Ca₃Sc₂O₆ in #167; ML-r²SCAN+U; hole effective mass along the c axis 1.47 m₀